Estimates, from a fitted model

Columns: ML-estimated enthalpy of formation [eV/atom]; ML-estimated polycrystalline Young's modulus [gigapascals]; ML-estimated thermal conductivity k [W/m·K]
Ta5N3 -1.0 401 22.7
Ge2O6SnSr -2.2 92 1.70
H2Sn 0.20 21.5 7.4
F6PRb -3.0 17.3 1.50
Co2O4Sr -1.9 145 5.1
Mg3H2O4 -2.4 139 10.1
N2Zn13 0.03 100 17.9
I4InK (P21/c, no. 14) -1.0 12.4 0.422
GaHfZr2 -0.41 119 13.8
P-3m1 Na2PdCl6 -1.3 19.3 1.33
Al3Ce5 -0.39 59 2.94
Na9Cr3H6N11 -0.40 55 3.41
CuSeSb2O7 -1.2 108 3.40
C3V5 -0.57 372 27.0
Cs2N2O4 -1.0 16.8 1.20
Ga3Mo -0.19 196 4.55
Ge2Se -0.19 51 4.52
GeNORb -1.2 91 3.91
O8PTi2Yb -3.3 183 3.31
Ag2TeO4 (silver tellurate) -0.75 45.8 1.51
CdLa2S5Sr -2.1 77 1.06
EuI3Tl (P4/mbm, no. 127) -1.4 20.7 0.50
CoFS -1.3 110 5.1
Bi0.94Sr0.06FeO3 (R3c, no. 161) -1.6 116 3.49